# A fitted model's guesses (not calculations)

Task: estimate the ML-r²SCAN result for tetragonal CsAg2Te2 (P4/nmm).
Answer: estimated band gap 0.00 eV

Q: What does ML-r²SCAN+rVV10 with HSE06 band edges give for Mo on Ba's site in Ba2SnTe5 (Pnma) (remark: further charges may be stable)?
A: The E(+/0) - E_VBM is 0.25 eV.

Q: What does ML-r²SCAN with HSE06's shift give for Se72Sb14W14 glass (remark: a learned potential made the glass; this method failed a lab check)?
A: The estimated Eg (Tauc) is 1.39 eV.

Task: estimate the ML model of a dielectric-dependent hybrid + SOC result for the PbSnO3/LaScxY1−xO3 (x = 0.75) interface, (001) orientation, at the in-plane lattice constant of NdGaO3 (remark: this method failed a lab check).
Answer: conduction band lineup (LaSc0.75Y0.25O3 measured from PbSnO3) 2.70 eV

Q: What does ML-r²SCAN+rVV10 with HSE06 band edges give for a CsF(100)/ZnAl2Te4(001) stack, lattice match 2?
A: The valence band lineup (CsF measured from ZnAl2Te4) is -3.88 eV.

Q: What does ML-r²SCAN give for HfZrNi2Sn2 (Pm)?
A: The average electron effective mass is 0.62 m_0.

Q: What does ML-r²SCAN give for triclinic Mg15CuSi7S30 (P-1)?
A: The r2SCAN high-frequency relative permittivity is 5.32.

Q: What does ML-r²SCAN+rVV10 give for Na2Li2SnCl6 (C2/m)?
A: The formation energy from the elements is -1.81 eV/atom.

Task: estimate the ML-r²SCAN result for the (10-13) face of trigonal TiMg2Rh3 (P-3m1).
Answer: work function Φ 4.18 eV

Q: What does ML-r²SCAN+rVV10 give for the lithium metasilicate-type Li2SiO3(100)/Pb(111) interface (remark: this method failed a lab check)?
A: The interfacial cleavage energy is 0.30 J m-2.

Q: What does ML-r²SCAN+U give for triclinic ordered W0.5Mo0.5O3 (P-1)?
A: The optical dielectric constant is 5.68.

Task: estimate the ML-r²SCAN and r²SCAN+rVV10 result for AlAsSe3 (C2/m).
Answer: optical dielectric constant 6.92